ML estimates for real and hypothetical materials:

Within ML-r²SCAN+D3, glassy Ga39Se33Ge28 (remark: a learned potential made the glass) is found to have a formation energy of -0.3 eV/atom.
Within ML-r²SCAN with HSE06 band edges, the SiGe(110)/TaAl3 interface (remark: this method failed a lab check) is found to have an electron barrier of 0.6 eV.
sulfuric acid (No. 15) was studied in ML-r²SCAN+rVV10, where its hole mass equals 8 m_e.
amorphous Ta68B22Co10 was studied in ML-r2SCAN (remark: a learned potential made the glass; the modulus is about 15% above a fully relaxed glass's), where its Young's modulus equals 197 GPa.
C3H8AgN5O2 (P21) was studied in ML-r²SCAN+rVV10, where its estimated band gap equals 3.6 eV.
AgMg(110) on Pd2Si(11−21) (Fe2P structure) was studied in ML-r²SCAN+rVV10 (remark: this method failed a lab check), where its work of separation equals 2.4 J/m².
Within ML-r²SCAN+rVV10, a single Bi ↔ Te site swap in Bi2Te2S (No. 166) (charge: 0) is found to have an energy to exchange two nearby atoms of 1.6 eV.
Within ML-r2SCAN, Ba3Ni2H9 (No. 164) is found to have a shear modulus of 27 GPa.
A magnesium dopant on an aluminum site in ordered Ga0.5Al1.5O3 (No. 148) (in the growth limit that most favours this defect) was studied in ML-r²SCAN with HSE06 band edges (remark: further charges may be stable), where its formation energy with Fermi level in mid gap equals 0.1 eV.
Zr2MnB3 (No. 164) was studied in ML-r2SCAN, where its bulk modulus equals 172 GPa.
Within ML-HSE06, glassy Si0.66Ta0.21La0.13OxNy (N/(N+O) = 0.09) (remark: a learned potential made the glass) is found to have an estimated gap with tail states of 4.4 eV.
Within ML-r2SCAN, Cu on β-Ga2O3(001) is found to have an interface energy of 1.9 J/m².
Ca2MgAu2Al (No. 72) was studied in ML-r2SCAN, where its estimated band gap equals 0.0 eV.
P on Se's site in MgCd3Se4 (P-43m) (in the growth that favours it most) was studied in ML-r²SCAN+rVV10 with HSE06 band edges (remark: further charges may be stable), where its formation energy with Fermi level in mid gap equals 1.1 eV.
Within ML-r2SCAN, the AlGaN2(10-10)/IrO2 interface is found to have an interface energy of -0.1 J/m².
Within ML-r²SCAN+rVV10, the Rh(111)/Si-terminated La2SiO5(010) interface (remark: this method failed a lab check) is found to have a work of separation of 1.1 J/m².
Within ML-r²SCAN+rVV10, the (110) surface of Ca2ZnS3 (Pnma) (from the bulk band edges) is found to have an ionization energy of 5.3 eV.
Interstitial H in SrMoO4 (I41/a) was studied in ML-HSE06 (remark: further charges may be stable), where its transition level above valence band (0/-1) equals 4.8 eV.
Within ML-r²SCAN+rVV10, La3Ta2Co4Sn12Se5 (Fmm2) is found to have an estimated band gap of 0.0 eV.
Within ML-r²SCAN+U, In2VO5 (No. 63) is found to have a formation energy of -2.1 eV/atom.
Within ML-r²SCAN and r²SCAN+rVV10, Sb(OH)2Cl (P21/m) is found to have a static dielectric constant of 14.
Rb2Ca3O4 (2 2 1) (No. 15) was studied in ML-r2SCAN, where its surface energy equals 0.5 J/m2.
Li solute in Ti at 450 K was studied in ML-r2SCAN, where its free energy of segregation to grain boundaries equals -0.2 eV.
CaTi7Se12 (No. 12) was studied in ML-r2SCAN, where its bulk modulus equals 50 GPa.
the a-Hf0.9Sc0.1O1.95/WS2 monolayer interface was studied in ML-r²SCAN with hybrid band edges (remark: a learned potential made the glass; this method failed a lab check), where its electron barrier equals 2.0 eV.
AgCuPdO4 (No. 74) was studied in ML-HSE06, where its estimated band gap equals 0.4 eV.
a-HfO2 with a largely disordered AlHf metal gate, interfacial oxygen 7 nm⁻² was studied in ML-r2SCAN (remark: a learned potential made the glass; this method failed a lab check), where its effective work function equals 3.5 eV.
Within ML-HSE06, a lithium dopant on a zinc site in zinc thioaluminate (No. 82) (remark: further charges may be stable) is found to have a transition level above valence band (0/-1) of 0.6 eV.
Within ML-r2SCAN, Li4Ca(BO3)2 (No. 58) is found to have a bulk modulus of 80 GPa.
Gd4TaNb3O16 (No. 146) was studied in ML-r2SCAN, where its electronic permittivity by r2SCAN equals 4.8.
BaAgAsSe3 (C2/m) (at 300 K) was studied in ML-r²SCAN+rVV10, where its isotopically pure lattice thermal conductivity equals 0.5 W/(m K).
LuBiO (No. 2) was studied in ML-r²SCAN+rVV10, where its estimated band gap equals 0.0 eV.